Estimates for ideal, clean interfaces

crystal; functional; remark; interfacial work of separation [J/m2]
IrGe (011) [Pnma]/GaSb (110) [F-43m] interface; estimated r²SCAN+rVV10; this method failed a lab check: work of separation; 1.5
Cu3Sn (100) [Pmmn]/Re (0001) [P63/mmc] interface; estimated r²SCAN+rVV10; -; 4
Rh (110) [Fm-3m]/Al2O3 (100) [C2/m] interface; estimated r²SCAN+rVV10; this method failed a lab check: work of separation; 1
HfRu (110) [Pm-3m]/Co2Al9 (001) [P21/c] interface; estimated r²SCAN+rVV10; -; 4